Zn3AlPS3 in R3m, Zn on Al's site, in the growth that favours it most / ML-r2SCAN+rVV10 with HSE06 band edges (remark: further charges may be stable) / defect formation enthalpy with the Fermi energy at midgap 0.1 eV
a-(Al$_{2}$O$_{3}$)$_{0.778}$(B$_{2}$O$_{3}$)$_{0.074}$(HfO$_{2}$)$_{0.148}$ / ML-r²SCAN (remark: a learned potential made the glass) / static relative permittivity 9
2L-VO(OH)$_{2}$ / ML-r2SCAN+rVV10 (remark: this method failed a lab check) / separation work 0.93 J m-2
Ba$_{2}$ZnN (barium zinc nitride) in Pnma, neutral Vac$_\text{N}$ defect, N-rich / ML-r²SCAN / energy of formation 1.4 eV
FeGe$_{2}$ (iron germanide) in Fm-3m, (110) slab / ML-r²SCAN / WF 4.6 eV
MoNb$_{11}$C$_{6}$ (molybdenum niobium carbide) in Cm / ML-r²SCAN / G 122 GPa
amorphous HfO$_{2}$ with a Cr$_{3}$Al overlayer / ML-r²SCAN (remark: a learned potential made the glass; this method failed a lab check) / EWF 3.8 eV
film of R-3c Zr$_{3}$O (0001) on P3$_{2}$21 SiO$_{2}$ (01-11) / ML-r2SCAN+rVV10 (remark: this method failed a lab check) / interface separation energy 2.9 J m-2
CuYIn2I6 in R3 / ML-HSE / predicted band-gap energy 3.0 eV
Mn-Al-Sn compound MnAl$_{2}$Sn in P-1 / ML-r²SCAN / bare plasma frequency ω$_{pl}$ 2.9 eV
a-(Ta$_{2}$O$_{5}$)$_{0.473}$(ZrO$_{2}$)$_{0.473}$(Y$_{2}$O$_{3}$)$_{0.053}$ / ML-r2SCAN+rVV10 (remark: a learned potential made the glass) / E-modulus 105 GPa
amorphous Ga$_{0.6}$Ca$_{0.4}$O$_{1.11}$N$_{0.12}$ on GaN / ML-r2SCAN with hybrid band edges (remark: a learned potential made the glass; this method failed a lab check) / ΔE$_{c}$ (barrier for electrons) 0.7 eV